* Ir6Mg6Sc (Immm, orthorhombic): ML-r²SCAN free-carrier plasma frequency 3.78 eV
* Sn3Ag42Cu8La3Ca4 (C2/m, monoclinic): ML-r²SCAN free-carrier plasma frequency 3.68 eV
* Cu2Mg3Y (P6_3/mmc, hexagonal): ML-r²SCAN free-carrier plasma frequency 4.44 eV
* RhTa2Ti2 (I4/mmm, tetragonal): ML-r²SCAN free-carrier plasma frequency 4.51 eV
* ordered Ca3Al0.5In3Ga0.5 (Cmmm, orthorhombic): ML-r²SCAN free-carrier plasma frequency 4.56 eV
* Y3SrSi4 (P2_1/m, monoclinic): ML-r²SCAN free-carrier plasma frequency 2.66 eV
* SnAu5Ba (R-3m, rhombohedral): ML-r²SCAN free-carrier plasma frequency 4.06 eV
* Ti5Pt4Ga (Pma2): ML-r²SCAN free-carrier plasma frequency 3.29 eV
* Fe6Ga8VTaSe23 (P-6, hexagonal): ML-r2SCAN+rVV10 free-carrier plasma frequency 0.27 eV
* Al3Ag8 (C2/m, monoclinic): ML-r²SCAN free-carrier plasma frequency 7.24 eV
* La10Na3O4 (F-43m, cubic): ML-r2SCAN+rVV10 free-carrier plasma frequency 1.74 eV
* Au2LaBa2 (P4/mbm, tetragonal): ML-r²SCAN free-carrier plasma frequency 2.37 eV
* Sr5Pt (Cm): ML-r²SCAN free-carrier plasma frequency 2.05 eV
* GaScO (P-3, trigonal): ML-r²SCAN free-carrier plasma frequency 3.75 eV
* Al6GaAg3 (P-3m1, trigonal): ML-r²SCAN free-carrier plasma frequency 7.36 eV
* Mg4V3SiTe6S (Fmmm): ML-r2SCAN+rVV10 free-carrier plasma frequency 1.04 eV
* Fe4La3Ge4 (I-43m, cubic): ML-r²SCAN free-carrier plasma frequency 1.15 eV
* Tl3LaBa2 (I4/m, tetragonal): ML-r²SCAN free-carrier plasma frequency 2.39 eV
* Pt5ZnGe (P4/mmm): ML-r²SCAN free-carrier plasma frequency 5.45 eV
* Sn2CuEu (Cmcm, orthorhombic): ML-r²SCAN free-carrier plasma frequency 3.27 eV
* Hg3Na4CsF12 (Im-3, cubic): ML-r²SCAN free-carrier plasma frequency 0.46 eV
* Ga5RhSc2 (I4/mmm, tetragonal): ML-r²SCAN r2SCAN plasma frequency 4.85 eV
* AgAl3 (Pm-3m): ML-r2SCAN, from the Fermi surface direction-averaged plasma frequency 9.83 eV
* La4Rh3Pt (Pmm2): ML-r²SCAN free-carrier plasma frequency 3.87 eV
* Zr3ScZn3Cu9 (I-4): ML-r²SCAN free-carrier plasma frequency 2.81 eV
* NbZr2Ge (P4/mmm, tetragonal): ML-r²SCAN free-carrier plasma frequency 4.27 eV
* AuRh2PtTa2Sc2 (R-3m, rhombohedral): ML-r²SCAN free-carrier plasma frequency 4.34 eV
* HfFe5Ga2 (I4/mmm): ML-r²SCAN free-carrier plasma frequency 3.94 eV
* InCuCaZr (F-43m, cubic): ML-r²SCAN free-carrier plasma frequency 2.91 eV
* Hg3Zr5 (P4/mmm, tetragonal): ML-r²SCAN free-carrier plasma frequency 3.45 eV
* Cu4Fe4Al3Ti5 (P3m1, trigonal): ML-r²SCAN free-carrier plasma frequency 1.97 eV
* Rh5Nb2 (Pca2_1, orthorhombic): ML-r²SCAN free-carrier plasma frequency 3.26 eV